crystal, symmetry, theory, electronic permittivity
monoclinic Na3NbO16Rb9Ta3, "P2/c, #13", ML-DFT-HSE06, 3.0